Rough figures, taken from calculations and perturbed at random.

Our approximate HSE06 estimate of the partitioning energy (bulk Si0.75Ge0.25 minus bulk Si) for Te incorporated on Ge or Si sites at the boundary between the Si0.75Ge0.25 layer and the underlying Si(110) (1.19×10¹⁴ atoms/cm²) (remark: the alloy is an ordered stand-in) is 0.1 eV.
Within the approximate r2SCAN approximation, the E_seg (relative to bulk In0.5Ga0.5As) for Sn in place of Al, Ga or In at the interface of In0.5Al0.5As on In0.5Ga0.5As(001) (1.44×10¹⁴ per cm²) takes the value 0.02 eV.
For N on O's site next to a vacancy of O in Si2N2O (Cmc21), the (1-/2-) charge transition level below the CBM at the approximate HSE06 level of theory is 0.3 eV.
The approximate r²SCAN+rVV10 with HSE06 band edges result for the valence-band offset (bottom layer minus the top layer) of PtTeS on Mo0.75W0.25Se2 (remark: this method failed a lab check: barrier for holes) is about 1.2 eV.
The approximate r2SCAN E_rel (As site, In0.5Ga0.5As interior, main interface site = 0) for substitutional C on the As site at the In0.5Al0.5As/In0.5Ga0.5As(001) interface (1.44×10¹⁴ atoms/cm²) is about 0.23 eV.
For a defect pair of substitutional Ge on the La site and substitutional Ge on the La site in hexagonal La2O3 (P-3m1, no. 164), the metastable (0/1-) charge transition level below the CBM expected from approximate HSE06 is about 1.07 eV.
Modelling a defect pair of substitutional C on the O site and substitutional Ge on the Ga site in β-Ga2O3 (remark: the host may rearrange around C_O–Ge_Ga(+7); C_O–Ge_Ga(+7) may not be converged) with approximate HSE06, one finds that the metastable (7+/6+) charge transition level below the CBM is 2.9 eV.
Q: What is the approximate r²SCAN+rVV10 with HSE06 band edges conduction-band offset (film minus the substrate) for MgRh2O4(111) (Fd-3m) covered by Ba3As2O8(0001) (R-3m)? A: about 1.63 eV.
The free energy of grain boundary segregation that approximate r2SCAN assigns to the Ru impurity in Co at T = 400 K is about -0.4 eV.
As for Au interstitial migration in β-N4Si3 (P6_3/m, no. 176, q=+1), the migration barrier along [0 0 1] with approximate HSE06 comes out at 0.52 eV.
When a defect pair of substitutional C on the O site and substitutional Ga on the Hf site in hafnium zirconium oxide HfZrO4 (Pc, no. 7, compositionally ordered alloy) is treated with approximate r2SCAN, the lowest energy found at a separation of 4.2 Å relative to the nearest-neighbor pair (charge state -3) is 0.31 eV.
The value we adopt for the approximate r²SCAN+rVV10 rigid work of separation of the ML SnSe2/Sn(101) interface is about 0.06 J m⁻².
Question: For Tl incorporated on Ge or Si sites at the boundary between the Si0.5Ge0.5 layer and the underlying Si(111) (1.95×10¹⁴ atoms/cm²) (remark: the alloy is an ordered stand-in), what is the energy at the Ge site in the second atomic layer of Si0.5Ge0.5 relative to the main interface site in approximate HSE06? Answer: 0.07 eV.
